{"compound": "amorphous B0.46Hf0.26Zn0.19Ga0.09Ox", "method": "ML-r2SCAN+rVV10", "remark": "a learned potential made the glass", "average distance between bonded atoms [Å]": 1.840}
{"compound": "amorphous Sr0.3Ti0.27Zr0.22Si0.21Ox", "method": "ML-r2SCAN+rVV10", "remark": "a learned potential made the glass", "average distance between bonded atoms [Å]": 2.185}
{"compound": "amorphous Al–C–H (90 at.% Al, 5 at.% C and 5 at.% H, density 2.303 g/cm³)", "method": "ML-r2SCAN+rVV10", "remark": "a learned potential made the glass", "average distance between bonded atoms [Å]": 2.352}
{"compound": "amorphous Zr57Y37Si6 oxide", "method": "ML-r2SCAN+rVV10", "remark": "a learned potential made the glass", "average distance between bonded atoms [Å]": 2.182}
{"compound": "amorphous Ge–Te–Se–S (26 at.% Ge, 10 at.% Te, 46 at.% Se and 18 at.% S)", "method": "ML-r2SCAN+rVV10", "remark": "a learned potential made the glass", "average distance between bonded atoms [Å]": 2.370}
{"compound": "amorphous Al0.35Si0.34Zn0.19Mg0.12Ox", "method": "ML-r2SCAN+rVV10", "remark": "a learned potential made the glass", "average distance between bonded atoms [Å]": 1.811}
{"compound": "amorphous Sn66Zn18In16 oxide", "method": "ML-r2SCAN+rVV10", "remark": "a learned potential made the glass", "average distance between bonded atoms [Å]": 2.072}
{"compound": "amorphous titanium tellurium oxide (Te/(Ti+Te) = 0.18)", "method": "ML-r2SCAN+rVV10", "remark": "a learned potential made the glass", "average distance between bonded atoms [Å]": 1.937}